# Learned estimates of DFT results for real and hypothetical materials (not calculations)

formula & space group & system & method & remark & result \\
\hline
YMnO3 & Pnma & at 300 K & ML-r2SCAN+U & - & lattice thermal conductivity κ_pure of isotopically pure material 5.8 W/m·K \\
amorphous B42Se32S13Te13 & - & - & ML-r2SCAN+rVV10 & a learned potential made the glass & E_form -0.26 eV per atom \\
amorphous GeO1.66N0.23 & - & - & ML-hybrid DFT (HSE06) & a learned potential made the glass & predicted band gap (tail states included) 3.85 eV \\
amorphous Al52Sr29Ti11Hf8 oxide & - & - & ML-r2SCAN with HSE06's shift & a learned potential made the glass; this method failed a lab check & predicted optical band gap (Tauc) 4.82 eV \\
CuZnAs4O12 & #15 & - & ML-r2SCAN+U & - & E_form -1.36 eV per atom \\
CdTe/Mg0.6875Hg0.3125Te heterostructure, pseudomorphic on CdTe(001) & - & - & ML-HSE06+SOC & this method failed a lab check & conduction band offset (second layer relative to the first layer) 0.12 eV \\
In8P8RuRh3 & Pmmn & - & ML-DFT (r2SCAN) & - & ωp 2.16 eV \\
ZnO(10-10)/hexagonal GaAs(0001)B interface, lattice match 4 & - & - & ML-r2SCAN+rVV10 & this method failed a lab check & separation work 1.43 J m-2 \\